All results below come from a machine-learned surrogate that estimates what the named method would give; none is a calculation or measurement. Some random noise has been added.

The table lists the ML-estimated r2SCAN segregation energy for one Cl atom in an interstitial position placed at the Cr$_3$Si (A15)-on-Si(001) interface (remark: an idealized interface) as about -2.16 eV.
For one Mo atom in an interstitial position at the buried interface of NiGe-covered Ge(001) (remark: an idealized interface), we find the ML-estimated r2SCAN segregation energy to be -2.8 eV.
The short answer is that the ML-estimated r2SCAN interfacial segregation energy for a single Ag interstitial placed at the a-Al$_2$Si$_2$O$_7$-on-Ge(001) interface (remark: an idealized interface; a learned potential made the glass) is -2.3 eV.
Note on interstitial Ag at the plane of contact between ScSi and Si(111) (remark: an idealized interface): interface segregation energy with ML-estimated r2SCAN is -0.98 eV.
Property: segregation energy (dopant energy at the best interface site minus that inside the semiconductor); system: an interface between RuO$_2$ (rutile type) and Si(110) containing P on a host lattice site (remark: an idealized interface); ML-estimated r2SCAN value: -0.7 eV.
As for a single B atom replacing Si sitting between the a-Ga$_2$O$_3$ film and the Si(001) surface (remark: an idealized interface; a learned potential made the glass), the bulk-to-interface transfer energy (dopant energy at the best interface site minus that in the semiconductor) with ML-estimated r2SCAN comes out at about 0.0 eV.
